These calculated values have been blurred a little, so none is exact.

Estimated transition level below conduction band (+2/+1) for the complex formed by the oxygen interstitial and a substitutional sulfur atom (O_i–S_Si) in silicon (approximate HSE06 hybrid DFT): 0.59 eV.
Based on approximate HSE06 + SOC, the electron barrier from the first layer into the second for Ge0.96875Sn0.03125/Si0.625Ge0.375 on Ge(001) is estimated at about -0.16 eV.
The entry for the complex formed by the zinc vacancy and an aluminum atom occupying a gallium lattice site (V_Zn–Al_Ga) in IGZO (P2/m, ordered alloy) (remark: the host may rearrange around Al_Ga–v_Zn(0); Al_Ga–v_Zn can rearrange into a lower defect; the host may rearrange around v_Zn(0)) records the approximate HSE06 hybrid DFT binding energy (positive if they attract) (between neutral defects) as about 0.05 eV.
Based on approximate r2SCAN meta-GGA, the top of the highest hop in which the guest moves for the platinum–vacancy pair moving on the nickel sublattice in nickel is estimated at about 1.59 eV.
For a system consisting of the complex formed by a fluorine atom occupying an oxygen lattice site and a carbon atom occupying an oxygen lattice site (F_O–C_O) in bixbyite indium sesquioxide (Ia-3), the approximate HSE06 hybrid DFT binding energy (positive if they attract) (between neutral defects) is about 0.75 eV.
Q: What is the approximate r2SCAN+rVV10 with HSE06 band edges valence offset (film less substrate) for NaN3(01-12) deposited on BiTaO4(010)? A: about 0.41 eV.
With exchange and correlation described by approximate r2SCAN meta-GGA, the migration barrier (in all three dimensions) for H_i diffusion in iridium is about 0.30 eV.
Modelling the complex formed by the oxygen interstitial and a substitutional phosphorus atom (O_i–P_Ge) in germanium with approximate HSE06 hybrid DFT, one finds that the binding energy (positive if they attract) (between neutral defects) is -0.02 eV.
For the titanium–vacancy pair moving on the hafnium sublattice in monoclinic hafnium dioxide (q = -4), the approximate r2SCAN meta-GGA top of the highest hop in which the guest moves is about 2.7 eV.
Using approximate HSE06 + SOC, we find that the electron barrier from the first layer into the second for the InP–InGaAs (In fraction 0.375) heterointerface, (001) orientation, at the in-plane lattice constant of InP is -0.6 eV.
What does approximate r2SCAN meta-GGA give for the migration barrier (in all three dimensions) of Ar migration by the interstitial mechanism in Cu2O (Pn-3m, cuprite, charge 0)? about 0.1 eV.
Within approximate r2SCAN meta-GGA, the lowest energy found relative to the nearest pair (charge -1, 4.56 Å apart) for the complex formed by an yttrium atom occupying a zirconium lattice site and a hafnium atom occupying a zirconium lattice site (Y_Zr–Hf_Zr) in monoclinic zirconium oxide (P21/c) comes to about 0.0 eV.
The approximate HSE06 hybrid DFT functional places the binding energy (positive if they attract) (between neutral defects) for Hf on Si's site next to Hf on Si's site in β-Si3N4 (P63/m) at -0.43 eV.
Result for a Zr3Cu4Si2/diamond(001) stack (remark: this method failed its lab check), approximate r2SCAN with HSE06 band edges level, hole barrier: 1.00 eV.
Based on approximate HSE06 hybrid DFT, the binding energy (positive if they attract) (O_N(-1) + S_N(+1) → O_N–S_N(0)) for the complex formed by a sulfur atom occupying a nitrogen lattice site and an oxygen atom occupying a nitrogen lattice site (S_N–O_N) in aluminum nitride is estimated at about 1.4 eV.
As for a Ca5Ag3/Si(111) stack (remark: this method failed its lab check), the hole barrier with approximate r2SCAN with HSE06 band edges comes out at 0.6 eV.
For the nickel–vacancy pair moving on the zinc sublattice in zinc(II) selenide (q = -2, unpaired electrons: 2), we find the approximate r2SCAN meta-GGA migration barrier (in all three dimensions) to be about 1.0 eV.
For the complex formed by a silicon atom occupying a boron lattice site and a carbon atom occupying a nitrogen lattice site (Si_B–C_N) in h-boron nitride, the approximate HSE06 hybrid DFT transition level below conduction band (+1/0) is about 4.20 eV.
